Estimates for ideal, clean interfaces

With ML-predicted r²SCAN+rVV10, we obtain for hexagonal NbAu₂ (101̄0)/cubic NaI (110) (remark: this method failed a lab check: work of separation) a work of separation of 1.08 J/m2.
Calculations on tetragonal Pt₂Si (101)/cubic NdSe (100) with ML-predicted r²SCAN+rVV10 yield a work of separation of 2.08 J/m2.
Calculations on W (111) [Im3̄m]/cubic FeRh (110) with ML-predicted r²SCAN+rVV10 yield a work of separation of 4.75 J/m2.
With ML-predicted r²SCAN+rVV10, we obtain for hexagonal LaZn₅ (0001)/trigonal Hf₂N₂S (0001) (remark: this method failed a lab check: work of separation) a work of separation of 1.37 J/m2.
With ML-predicted r²SCAN+rVV10, we obtain for Pm-3m MgAg(110) on I4/mcm CuAl2(211) a work of separation of 2.08 J/m2.
With ML-predicted r²SCAN+rVV10, we obtain for cubic HoTe (100)/cubic PbSe (110) (remark: this method failed a lab check: work of separation) a work of separation of 0.85 J/m2.
With ML-predicted r²SCAN+rVV10, we obtain for hexagonal InGaO₃ (0001)/tetragonal TbPO₄ (110) a work of separation of 0.92 J/m2.
Calculations on cubic Al (111)/hexagonal Zr (101̄0) with ML-predicted r²SCAN+rVV10 yield a work of separation of 3.12 J/m2.
Calculations on Au (001) deposited on NiGe (210) with ML-predicted r²SCAN+rVV10 (remark: this method has passed no lab check, and failed one on pairs that react) yield a work of separation of 2.21 J/m2.
With ML-predicted r²SCAN+rVV10, we obtain for Fm-3m TaN(100) on Fm-3m Pd(100) a work of separation of 3.67 J/m2.
With ML-predicted r²SCAN+rVV10, we obtain for CuZn (110) deposited on HfN (110) (remark: this method has passed no lab check, and failed one on pairs that react) a work of separation of 2.76 J/m2.
With ML-predicted r²SCAN+rVV10, we obtain for P-6m2 NbN(10-11) on P4/mmm FeNi(101) a work of separation of 3.67 J/m2.
With ML-predicted r²SCAN+rVV10, we obtain for tetragonal Hf₂Si (001)/cubic CdF₂ (111) (remark: this method failed a lab check: work of separation) a work of separation of 2.7 J/m2.
Calculations on cubic PdCu₃ (111)/cubic YPt₂ (111) with ML-predicted r²SCAN+rVV10 yield a work of separation of 3.4 J/m2.
Calculations on Fm-3m Ag(100) on P-43n Ag3PO4(110) with ML-predicted r²SCAN+rVV10 (remark: this method failed a lab check: work of separation) yield a work of separation of 1.52 J/m2.
With ML-predicted r²SCAN+rVV10, we obtain for Fm-3m Au(111) on Pnma FeB(110) a work of separation of 2.26 J/m2.
Calculations on orthorhombic Ni₂Si (001)/trigonal AlPO₄ (101̄0) with ML-predicted r²SCAN+rVV10 (remark: this method failed a lab check: work of separation) yield a work of separation of 0.83 J/m2.
With ML-predicted r²SCAN+rVV10, we obtain for tetragonal Ti₅Si₄ (100)/hexagonal Dy (101̄1) a work of separation of 2.92 J/m2.
With ML-predicted r²SCAN+rVV10, we obtain for cubic Cu (111)/cubic LaZn (100) a work of separation of 2.72 J/m2.
Calculations on hexagonal WC (112̄0)/cubic LuS (100) with ML-predicted r²SCAN+rVV10 yield a work of separation of 2.44 J/m2.
With ML-predicted r²SCAN+rVV10, we obtain for cubic NaCl (100)/tetragonal ZnP₂ (001) a work of separation of 0.27 J/m2.
With ML-predicted r²SCAN+rVV10, we obtain for Fd-3m LaRh2(111) on Pm-3m NiAl(111) a work of separation of 3.28 J/m2.
With ML-predicted r²SCAN+rVV10, we obtain for hexagonal Ti (101̄1)/cubic Yb (100) a work of separation of 2.19 J/m2.
With ML-predicted r²SCAN+rVV10, we obtain for tetragonal MnO₂ (110)/cubic KMgH₃ (110) a work of separation of 1.53 J/m2.